# Properties predicted by machine learning for materials that may not exist (not calculations)

Q: What does ML-r²SCAN give for an isolated Y impurity in Hf in Im-3m, No. 229?
A: The enthalpy of solution from the pure element is 0.80 eV.

Q: What does ML-r²SCAN give for a dilute P solute in Rh in Fm-3m?
A: The enthalpy of solution from the pure element is -0.63 eV.

Q: What does ML-r²SCAN give for an isolated Ru impurity in alpha-W?
A: The enthalpy of solution from the pure element is 0.86 eV.

Task: estimate the ML-r²SCAN result for a dilute Rh solute in As in I41/amd.
Answer: enthalpy of solution from the pure element -0.73 eV